Machine-learning estimates, not calculations

When a nearest-neighbor C_Al–Mo_Al pair in corundum (aluminum oxide) is calculated with ML-predicted HSE06, the binding energy (positive if they attract) (C_Al(+1) + Mo_Al(0) → C_Al–Mo_Al(+1)) is 1.05 eV.
We ran ML-estimated HSE06 on B on Hf's site next to N on O's site in HfO2 (Pca21) and found that its binding energy (positive if they attract) (B_Hf(-3) + N_O(-1) → B_Hf–N_O(-4)) is -0.26 eV.
When a nearest-neighbor Cl_N–Li_i pair in gallium(III) nitride is calculated with surrogate HSE06, the binding energy (positive if they attract) (Cl_N(0) + Li_i(+1) → Cl_N–Li_i(+1)) is 0.22 eV.
When a nearest-neighbor Na_Si–S_O pair in alpha-quartz silicon dioxide is calculated with ML-HSE06, the binding energy (positive if they attract) (between neutral defects) is 4.66 eV.